Machine-learning estimates for materials that may not exist

triclinic InSe2 (P1, No. 1); ML-r2SCAN+rVV10; specific isochoric heat capacity c_v at T = 298 K: 0.26 kJ/(kg K)
tetragonal SrHgSb (P4/nmm, No. 129); ML-r2SCAN+rVV10; product of resistivity and mean free path: 41 ×10⁻¹⁶ Ω m²
P-3m1 NiTe2(0001) on P-3m1 BaMg2P2(0001); ML-r2SCAN+rVV10 with HSE06 band edges (remark: this method failed a lab check); hole Schottky barrier: 0.5 eV
rhombohedral FeIr3Al4 (R-3m, No. 166); ML-r2SCAN; reflectivity (633 nm): 50 %
monoclinic SnPO4 (P21/c, No. 14); ML-r2SCAN; energy offset between the first and second valence bands: 0.00 eV
Ra3IrO6 (C2/m); ML-r2SCAN shifted to the HSE06 gap; birefringence in the long-wavelength limit: 0.05
amorphous Ge36As29Te35 (at.%); ML-r2SCAN+rVV10 (remark: a learned potential made the glass); mean number of nearest neighbours: 3
Y2Rh3PdSn2 (P3m1); ML-r2SCAN; Im ε_inter at ħω = 0.75 eV: 44
RuOSe (P213); ML-r2SCAN; Debye temperature θ_D: 494 K
monoclinic BeCoGe (C2/m, No. 12); ML-r2SCAN; width of the photon-energy range with hyperbolic dispersion: 0.00 eV
Co4Ni (C2); ML-r2SCAN; bulk modulus of elasticity: 216 GPa
triclinic Tl2AgGa3Al4S12 (P1, No. 1), T/K = 300; ML-r2SCAN; lattice thermal conductivity: 0.5 W/m-K
tetragonal V4GeC2P (P4mm, No. 99); ML-r2SCAN; Im ε_inter at ħω = 1 eV: 42
Sr3La4Ag (P4/mmm); ML-r2SCAN; net magnetization: 0.00 μB/atom
tetragonal Rb4IrO5 (I4, No. 79); ML-r2SCAN; separation between the lowest conduction band and the next one of the same spin: 0.0 eV
triclinic Sc6RuAt10 (P-1, No. 2), (010)-oriented surface; ML-r2SCAN+rVV10; estimated E_g,surf: 0.4 eV